Estimated by a model fitted to DFT

Task: estimate the ML-predicted r2SCAN+rVV10 result for I41/amd ThCl4(001) on I4/mmm Ba3In2O6(001).
Answer: work of separation 0.8 J/m²

Task: estimate the ML-predicted r2SCAN+rVV10 result for Cr(110) on Si3N4(0001) (β-silicon nitride structure) (remark: this method failed its lab check).
Answer: work of separation 3.3 J/m²

Task: estimate the ML-predicted r2SCAN+rVV10 result for rhombohedral Ca2PI (10-14) on a matlockite-type barium hydride chloride (001) substrate.
Answer: work of separation 0.8 J/m²

Q: What does ML-predicted r2SCAN+rVV10 give for Imm2 SrSi6N8(010) on P-31m BaSb2O6(10-11)?
A: The work of separation is 1.6 J/m².

Task: estimate the ML-predicted r2SCAN+rVV10 result for orthorhombic arsenic pentoxide (100) on a cubic silicon (100) substrate.
Answer: work of separation 2.7 J/m²

Task: estimate the ML-predicted r2SCAN+rVV10 result for cubic sodium sulfide (110) on an orthorhombic silver thiophosphate (100) substrate.
Answer: work of separation 0.7 J/m²

Task: estimate the ML-predicted r2SCAN+rVV10 result for I4/mcm Hf2Ge(112) on P-3m1 Co2AlSi2(0001).
Answer: work of separation 3.3 J/m²

Q: What does ML-predicted r2SCAN+rVV10 give for orthorhombic lanthanum gallate (001) on a cubic ScPdSb (110) substrate?
A: The work of separation is 1.7 J/m².

Q: What does ML-predicted r2SCAN+rVV10 give for I4/mmm In(001) on Fdd2 Ba3P4(110) (remark: this method failed a lab check: work of separation)?
A: The work of separation is 0.8 J/m².

Task: estimate the ML-predicted r2SCAN+rVV10 result for hexagonal tungsten carbide (10-11) on a rhombohedral Ge4As2Te7 (0001) substrate (remark: this method failed a lab check: work of separation).
Answer: work of separation 1.7 J/m²

Q: What does ML-predicted r2SCAN+rVV10 give for tetragonal tin (101) on a cubic iron (100) substrate?
A: The work of separation is 3 J/m².

Task: estimate the ML-predicted r2SCAN+rVV10 result for Pt(001) on MgTiO3(10−14) (ilmenite structure) (remark: this method failed a lab check: a work of adhesion's change between two substrates).
Answer: work of separation 1.2 J/m²